Machine-learning estimates, not calculations

We ran ML-r2SCAN+rVV10 on trigonal BaMg$_{2}$Sb$_{2}$ (0001) on a tetragonal Na$_{2}$HgO$_{2}$ (110) substrate and found that its ideal work of separation is 0.92 J m⁻².
When Cmc21 Rb2S3(010) on P4/nmm CaHCl(001) is calculated with ML-r2SCAN+rVV10, the ideal work of separation is 0.27 J m⁻².